Machine-learning estimates, not calculations

When R-3m NaTlO2 (10-14) with a P4/mmm TiAl (101) overlayer is calculated with estimated r2SCAN+rVV10 (remark: this method failed a lab check: work of separation), the work of separation (WoS) is 3.86 J m-2.
When a TiN (001) coating on HfSi2 (111) is calculated with estimated r2SCAN+rVV10 (remark: this method has passed no lab check, and failed one on pairs that react), the interfacial cleavage energy is 1.56 J m-2.
We ran estimated r2SCAN+rVV10 on I-42d CuAlSe2 (110) with a Pm-3m TiRe (100) overlayer (remark: this method failed a lab check: work of separation) and found that its work of separation (WoS) is 2.51 J m-2.
We ran estimated r2SCAN+rVV10 on P4mm PbTiO3 (100) with a Fm-3m RbBr (110) overlayer and found that its work of separation (WoS) is 0.54 J m-2.
When P3_221 SiO2 (10-10) with a Pm-3m LiTl (111) overlayer is calculated with estimated r2SCAN+rVV10 (remark: this method failed a lab check: work of separation), the work of separation (WoS) is 2.46 J m-2.
We ran estimated r2SCAN+rVV10 on I4/mcm Ta2Si(211) on Ibam SiS2(110) (remark: this method failed a lab check: work of separation) and found that its work of separation (WoS) is 0.87 J m-2.
We ran estimated r2SCAN+rVV10 on Pm-3m ThRh3 (110) with a P6_3/mmc Os (0001) overlayer and found that its work of separation (WoS) is 4.67 J m-2.
We ran estimated r2SCAN+rVV10 on Pbam Bi2Al4O9(010) on P42/mnm SnO2(100) and found that its work of separation (WoS) is 0.56 J m-2.
We ran estimated r2SCAN+rVV10 on Pnma Pt3Ge2(100) on R-3m BaGeF6(10-10) (remark: this method failed a lab check: work of separation) and found that its work of separation (WoS) is 0.39 J m-2.
When Pm-3m YAg (110) with a P6_3/m Ti3Se4 (10-10) overlayer is calculated with estimated r2SCAN+rVV10, the work of separation (WoS) is 1.98 J m-2.
We ran estimated r2SCAN+rVV10 on P-3m1 HfTe2 (0001) with a Pm-3m NdHg (100) overlayer and found that its work of separation (WoS) is 1.41 J m-2.
When P-3c1 Mg4Nb2O9 (0001) with a P6/mmm MgB2 (10-11) overlayer is calculated with estimated r2SCAN+rVV10 (remark: this method failed a lab check: work of separation), the work of separation (WoS) is 1.07 J m-2.
When C2/m Nb2Se (001) with a P-6m2 LiPd (0001) overlayer is calculated with estimated r2SCAN+rVV10, the work of separation (WoS) is 1.78 J m-2.
When Fm-3m GeTe (110) with a P4/nmm AgLaOS (102) overlayer is calculated with estimated r2SCAN+rVV10, the work of separation (WoS) is 0.62 J m-2.
We ran estimated r2SCAN+rVV10 on P4/nmm SmSF (001) with a Fd-3m Ge (100) overlayer and found that its work of separation (WoS) is 0.94 J m-2.
We ran estimated r2SCAN+rVV10 on a La (111) coating on LaAlO3 (11−20) (remark: this method failed a lab check: a work of adhesion's change between two substrates) and found that its interfacial cleavage energy is 1.67 J m-2.